NbTaLi2O6 (R3, rhombohedral), Ti_Ta defect
functional: an ML model of the study of a defect (r²SCAN, against HSE06's band edges, with one trapped carrier's self-interaction removed)
remark: further charges may be stable
defect formation energy for a midgap Fermi level, minimized over the allowed atomic chemical potentials: 0.42 eV

KSbP2Se6 (P21, monoclinic), Se_K defect, optimal growth conditions for forming the defect
functional: ML-r²SCAN+rVV10 with HSE06 band edges
remark: further charges may be stable
energy of defect formation with the Fermi level at the gap centre: 0.92 eV